Machine-learning estimates, not calculations

4H-silicon carbide, diffusion of Si-site Ru via Si vacancies, +1 charge state
functional: ML-r²SCAN
migration barrier: 5.08 eV

hexagonal gallium nitride, nearest-neighbor Ga_{i}–Va_{N} pair
functional: surrogate HSE06
pairing energy ((Va_{N}-Ga_{i})^{•••} from Va_{N}^{•} + Ga_{i}^{••}, isolated defects minus complex): 1.27 eV

diamond cubic Si [Fd-3m], interstitial Cr next to interstitial Cu
functional: ML-predicted HSE06
pairing energy ((Cr_{i}-Cu_{i})^{×} from Cr_{i}^{×} + Cu_{i}^{×}, isolated defects minus complex): 0.66 eV

HfZrO4 [Pc], Ga on Zr's site next to Ti on Zr's site, an ordered alloy
functional: ML-HSE06
pairing energy ((Ga_{Zr}-Ti_{Zr})^{×} from Ga_{Zr}^{×} + Ti_{Zr}^{×}, isolated defects minus complex): 0.22 eV